Surrogate-model predictions

[ML-predicted HSE06 hybrid DFT] zinc blende GaSb [No. 216], Co_i-Ti_Ga associate: pair binding energy for Fermi level at the conduction band minimum (positive means attraction) = 0.05 eV
[ML-estimated HSE06 hybrid DFT] wurtzite AlN, H_i-Cl_N associate: pair binding energy for (Cl_N–H_i)^{3+} from Cl_N^{2+} + H_i^{+} (positive means attraction) = -0.85 eV
[surrogate HSE06 hybrid DFT] ferroelectric orthorhombic HfO2, V_O-Si_O associate: pair binding energy for neutral defects (positive means attraction) = 3.3 eV
[ML-predicted HSE06 hybrid DFT] rhombohedral perovskite LaAlO3, Ti_La-Hf_Al associate: pair binding energy for Fermi level at the valence band maximum (positive means attraction) = 0.09 eV
[ML-predicted HSE06 hybrid DFT] α-quartz SiO2, Sr_Si-Cd_Si associate: pair binding energy for (Cd_Si–Sr_Si)^{+} from Cd_Si^{0} + Sr_Si^{+} (positive means attraction) = 2.66 eV
[ML-predicted HSE06 hybrid DFT] cubic In2O3, Be_In-Ag_In associate: pair binding energy for (Ag_In–Be_In)^{-} from Ag_In^{0} + Be_In^{-} (positive means attraction) = 0.91 eV
[ML-predicted HSE06 hybrid DFT] zinc blende SiGe [No. 216], Se_Ge-Ag_Si associate, an ordered alloy: pair binding energy for Fermi level at the valence band maximum (positive means attraction) = 1.2 eV
[ML-predicted HSE06 hybrid DFT] Cu2O [Pn-3m], Cl on O's site next to Ti on Cu's site: pair binding energy for (Cl_O–Ti_Cu)^{0} from Cl_O^{-} + Ti_Cu^{+} (positive means attraction) = 0.85 eV
[estimated HSE06 hybrid DFT] zinc blende GaAs, V_As-P_As associate: pair binding energy for (P_As–V_As)^{-} from P_As^{0} + V_As^{-} (positive means attraction) = 0.17 eV
[ML-HSE06 hybrid DFT] zinc blende AlAs [No. 216], Sn_Al-Mg_Al associate: pair binding energy for (Mg_Al–Sn_Al)^{0} from Mg_Al^{-} + Sn_Al^{+} (positive means attraction) = 0.34 eV
[surrogate HSE06 hybrid DFT] theta-Al2O3, Te_O-Ga_Al associate: pair binding energy for Fermi level at the valence band maximum (positive means attraction) = 0.37 eV
[ML-predicted HSE06 hybrid DFT] ceria (CeO2) [Fm-3m], As on O's site next to interstitial F: pair binding energy for (As_O–F_i)^{2-} from As_O^{-} + F_i^{-} (positive means attraction) = 0.36 eV
[ML-estimated HSE06 hybrid DFT] 4H-SiC [No. 186], Na_i-O_C associate: pair binding energy for Fermi level in the middle of the gap (positive means attraction) = -0.3 eV
[surrogate HSE06 hybrid DFT] HfZrO4 [No. 7], N_O-K_Hf associate, an ordered alloy: pair binding energy for Fermi level at the conduction band minimum (positive means attraction) = -0.84 eV
[ML-HSE06 hybrid DFT] hexagonal GaN, V_Ga-Hf_Ga associate: pair binding energy for Fermi level in the middle of the gap (positive means attraction) = 1.26 eV
[ML-estimated HSE06 hybrid DFT] 2H-MoS2 [No. 194], Re_Mo-Li_Mo associate: pair binding energy for (Li_Mo–Re_Mo)^{2-} from Li_Mo^{3-} + Re_Mo^{+} (positive means attraction) = 1.38 eV
[ML-predicted HSE06 hybrid DFT] beta-Ga2O3 [C2/m], Mo on Ga's site next to interstitial Li: pair binding energy for neutral defects (positive means attraction) = 0.08 eV
[ML-estimated HSE06 hybrid DFT] C-type Y2O3, K_i-Zr_Y associate: pair binding energy for (Zr_Y–K_i)^{0} from Zr_Y^{-} + K_i^{+} (positive means attraction) = 0.65 eV
[surrogate HSE06 hybrid DFT] 3C-GaP, Mn_i-Co_i associate: pair binding energy for neutral defects (positive means attraction) = 0.68 eV
[ML-HSE06 hybrid DFT] h-BN [No. 194], B_N-As_B associate: pair binding energy for (As_B–B_N)^{0} from As_B^{0} + B_N^{0} (positive means attraction) = 4.16 eV
[estimated HSE06 hybrid DFT] wurtzite BeO, Y_Be-B_Be associate: pair binding energy for (B_Be–Y_Be)^{3-} from B_Be^{3-} + Y_Be^{0} (positive means attraction) = 3.58 eV
[ML-predicted HSE06 hybrid DFT] InGaZnO4 [No. 10], V_O-S_O associate, an ordered alloy: pair binding energy for (S_O–V_O)^{2+} from S_O^{0} + V_O^{2+} (positive means attraction) = 0.46 eV
[surrogate HSE06 hybrid DFT] diamond cubic Si, Mn_i-Al_Si associate: pair binding energy for (Al_Si–Mn_i)^{+} from Al_Si^{-} + Mn_i^{2+} (positive means attraction) = 1.2 eV
[ML-HSE06 hybrid DFT] monoclinic ZrO2, Y_Zr-In_Zr associate: pair binding energy for Fermi level at the conduction band minimum (positive means attraction) = -0.12 eV
[surrogate HSE06 hybrid DFT] diamond-cubic Ge, Zn_Ge-Ga_Ge associate: pair binding energy for (Ga_Ge–Zn_Ge)^{-} from Ga_Ge^{-} + Zn_Ge^{2-} + 2 h⁺ (positive means attraction) = -0.11 eV
[ML-estimated HSE06 hybrid DFT] beta-Si3N4 [P63/m], Nb on Si's site next to Sn on Si's site: pair binding energy for (Nb_Si–Sn_Si)^{-} from Nb_Si^{-} + Sn_Si^{0} (positive means attraction) = 0.74 eV
[ML-estimated HSE06 hybrid DFT] CaF2 [No. 225], Re_Ca-P_Ca associate: pair binding energy for (P_Ca–Re_Ca)^{6+} from P_Ca^{3+} + Re_Ca^{3+} (positive means attraction) = -1.75 eV
[ML-HSE06 hybrid DFT] Si2N2O [No. 36], P_Si-Ga_O associate: pair binding energy for (Ga_O–P_Si)^{4+} from Ga_O^{3+} + P_Si^{+} (positive means attraction) = -0.83 eV
[ML-predicted HSE06 hybrid DFT] CuAu-I ordered InGaAs2 [P-4m2], Al on Ga's site next to Te on As's site, an ordered alloy: pair binding energy for (Al_Ga–Te_As)^{+} from Al_Ga^{0} + Te_As^{+} (positive means attraction) = -0.03 eV
[ML-estimated HSE06 hybrid DFT] hexagonal La2O3, Y_La-Li_La associate: pair binding energy for (Li_La–Y_La)^{2-} from Li_La^{2-} + Y_La^{0} (positive means attraction) = 0.15 eV
[surrogate HSE06 hybrid DFT] cubic BAs [F-43m], Be on B's site next to Zr on B's site: pair binding energy for Fermi level in the middle of the gap (positive means attraction) = 0.5 eV
[estimated HSE06 hybrid DFT] rutile TiO2 [P42/mnm], Ga on O's site next to Hf on Ti's site: pair binding energy for (Ga_O–Hf_Ti)^{5+} from Ga_O^{5+} + Hf_Ti^{0} (positive means attraction) = 0.09 eV